Ba3Al2P4 [Pnma]
functional: ML-r2SCAN+rVV10
energy of formation: -1.2 eV per atom

Ca2ZnO2(SeO4) [I4/mcm]
functional: ML-DFT (r2SCAN)
energy of formation: -1.9 eV per atom